Estimated by a model fitted to DFT

formula  theory  remark  work per unit area to separate the interface into two free surfaces [J m⁻²]
Cmcm ZrGe2(010) on F-43m GaP(111)B  surrogate r²SCAN+rVV10  this method failed a lab check: work of separation  1.9
I41/amd TiO2(101) on Fm-3m Na2Te(110)  surrogate r²SCAN+rVV10  -  0.68
P6_3/mmc Pr(0001)/Fm-3m PaN(111)  surrogate r²SCAN+rVV10  -  2.42
P-3m1 Ta2C(10-10)/I4_1/amd YPO4(110)  surrogate r²SCAN+rVV10  this method failed a lab check: work of separation  1.94
I4/mcm Mo5Ge3(101)/R-3m B13C2(0001)  surrogate r²SCAN+rVV10  -  3.85
P4/mmm TiAlN2(110) [rock salt (100)] on F-43m GaSb(100)  surrogate r²SCAN+rVV10  this method failed a lab check: work of separation  1.38
P4/mbm Hf3Si2(100)/Im-3m W(110)  surrogate r²SCAN+rVV10  -  4.58
Pm-3m SrHg(111)/Fddd TiSi2(010)  surrogate r²SCAN+rVV10  -  1.64
F-43m AlAs(110)/Pnma SrY2O4(001)  surrogate r²SCAN+rVV10  -  1.12
Pm-3m LaZn(110) on Fd-3m Ca2Nb2O7(110)  surrogate r²SCAN+rVV10  this method failed a lab check: work of separation  1.43
Pm-3m Cu3Au(110)/P-3m1 Ta2C(0001)  surrogate r²SCAN+rVV10  -  4.03
P6_3/m Nb3Se4(10-10)/Im-3m Fe(110)  surrogate r²SCAN+rVV10  -  1.99